monolayer Sb2Te3 on PtTe by ML-r2SCAN+rVV10 with HSE06 band edges (remark: this method failed a lab check) => φ<sub>Bn</sub> 0.24 eV